Estimates, from a fitted model

# ML-estimated atomic volume [Å³]; ML-estimated energy of formation [eV per atom]; ML-estimated heat conductivity [W/(m K)]; ML-estimated bulk modulus [GPa]
NdMgTl is 26.6, -0.44, 1.89, 56
CdNiGe is 15.97, -0.17, 35.1, 106
K2V2NiP2O12 is 13.43, -2.36, 2.10, 53
ScB<sub>4</sub>Rh is 9.28, -0.71, 25.8, 228
Rb2MgSn is 41.8, -0.29, 1.19, 14.5
SrNi<sub>9</sub>Ge<sub>0.08</sub>Sn<sub>3.92</sub> is 14.96, -0.30, 11.2, 130
monoclinic AlIn<sub>4</sub>GeNO<sub>8</sub> (No. 14) is 12.51, -1.93, 3.98, 160
Br<sub>4</sub>C<sub>14.4</sub>H<sub>8</sub>I<sub>3</sub>O<sub>12</sub>P<sub>1.6</sub> is 15.82, -0.50, 1.98, 10.5